* Pt$_{3}$Sn (111) contact to Bi$_{2}$Te$_{3}$ monolayer: ML-r2SCAN+rVV10 with HSE06 band edges (remark: this method failed a lab check) n-type Schottky barrier height -0.49 eV